Neural-network predictions for real and hypothetical materials (not calculations).

Crystal & Space group & System & Method & Remark & Result \\
\hline
MgFe16Co2Cu4Ge & P-3m1 & (0001) surface & ML-RPBE & - & adsorption energy of H by RPBE -0.2 eV \\
EuGa2F6 & Fd-3m & - & ML-r²SCAN+rVV10 & - & predicted band gap 0.0 eV \\
K2FeNpO6 & Fm-3m & - & ML-r²SCAN+U and HSE06 & - & electronic permittivity 5.2 \\
1L-GeS on a NiSi2 (111) electrode & - & - & ML-r²SCAN+rVV10 with HSE06 band edges & this method failed a lab check & electron barrier 1.1 eV \\
V2Cd & I4/mmm & (001) surface plane & ML-r2SCAN & - & surface energy 1.0 J/m² \\
Ti & P63/mmc & dilute-limit Co incorporation & ML-r2SCAN & - & heat of solution from its element 0.6 eV \\
Al(CrO4)(OH) & P-1 & - & ML-r2SCAN & - & shear modulus 52 GPa \\
Ca2OF2 & C2/c & - & ML-r²SCAN+U & - & hole mass 5 m_e \\
NbSF3 & P1 & - & ML-r²SCAN+rVV10 & - & shear modulus 13 GPa \\
Ba4OF6 & P63mc & - & ML-r2SCAN & - & predicted band gap 4.4 eV \\
Lu2CuGa & P-3m1 & - & ML-PBEsol & - & bulk modulus 81 GPa \\
YAg on top of AlGaN2 (000-1) & - & - & ML-r²SCAN with HSE06 band edges & this method failed a lab check & electron barrier 1.6 eV \\
Pm-3m CsCl(100) on I41/amd CaCrO4(110) & - & - & ML-r²SCAN+rVV10 with HSE06 band edges & - & valence offset (film less substrate) 0.9 eV \\
LiH3As2O7 & C2/m & - & ML-r2SCAN & - & bulk modulus 44 GPa \\
Y6RuSb2 & P-62m & (20-21) surface & ML-r²SCAN+rVV10 & - & work function 3.2 eV \\
a-SiO2/a-HfO2 interface with Lu–Sr oxide interlayer (cation ratio 50:50) & - & - & ML-r2SCAN & a learned potential made the glass; this method failed a lab check; the HfO2 is largely crystalline & threshold shift -0.75 V \\
K2SrNpTe4 & P2/m & - & ML-r²SCAN+rVV10 & - & shear modulus 15 GPa \\
ZnRhAl & Pmmm & (112) surface plane & ML-RPBE & - & adsorption energy of CO by RPBE -1.2 eV \\
Y4Ho2S3O18 & Fddd & - & ML-r2SCAN & without LO-TO splitting & highest zone-center phonon frequency 1091 cm⁻¹ \\
CaTa4O11 (11-20)/AlGa3N4 (010) [wurtzite (11-20)] heterojunction & - & - & ML-r²SCAN+rVV10 with HSE06 band edges & - & valence offset (film less substrate) -1.4 eV \\
β-AlIn0.5Ga0.5O3/β-Al1.5In0.5O3 on β-Ga2O3(010) & - & - & an ML model of a dielectric-dependent hybrid with spin–orbit coupling & this method failed a lab check & electron barrier from the first layer into the second 0.8 eV \\
C2/m Hf2Te(100) on P-3m1 Sm2O2Se(01-11) & - & - & ML-r²SCAN+rVV10 with HSE06 band edges & this method failed a lab check; 4f levels left out & electron barrier 0.6 eV \\
Ce (001)/LiCl (110) & - & - & ML-r²SCAN+rVV10 with HSE06 band edges & - & electron barrier 2.3 eV \\
Rb2BaAu4 & I-42d & (103) surface plane, from the bulk band edges & ML-r2SCAN & - & ionization potential 2.8 eV \\
MnFe3Se4 & Cm & - & ML-r²SCAN+U and HSE06 & - & static dielectric constant 9 \\
TaNiB2 & Pnma & (001) surface & ML-r2SCAN & - & surface energy 2.9 J/m² \\
Cr31Cd & P1 & - & ML-r2SCAN & - & bulk modulus 99 GPa \\
TiVCN & P4/nmm & - & ML-r2SCAN & - & plasma frequency 4.6 eV \\
orthorhombic NdGaO3 & - & - & ML-r2SCAN & - & mean linear thermal expansion at 300 K 8 ppm/K \\
CaAl3SiN5 & P21 & - & ML-r2SCAN & - & predicted band gap 4.1 eV \\
Sc2In4O9 & P-3c1 & - & ML-r²SCANh & - & static dielectric constant 14 \\
Cs2Ca2US6 & C2/m & - & ML-r²SCAN+rVV10 & - & formation energy -1.9 eV per atom \\